Estimated by a model fitted to DFT

| compound | symmetry | system | theory | result |
|---|---|---|---|---|
| HfZrO4 | Pc | Ge_Hf-Si_Hf pair, an ordered alloy | estimated HSE06 | binding energy with the Fermi level at mid-gap 0.65 eV |
| MgO | Fm-3m | Li on Mg's site next to S on O's site | surrogate HSE06 | binding energy of the complex formed via Li_Mg(-1) + S_O(0) → Li_Mg–S_O(-1) 0.37 eV |
| wurtzite GaN | - | interstitial Li beside substitutional Sn on the Ga sublattice | ML-HSE06 | binding energy when E_F lies at the conduction band's bottom -0.13 eV |
| monoclinic ZrO2 | - | Al substituting for Zr next to substitutional B on the Zr sublattice | ML-HSE06 | equilibrium binding energy at mid-gap 0.33 eV |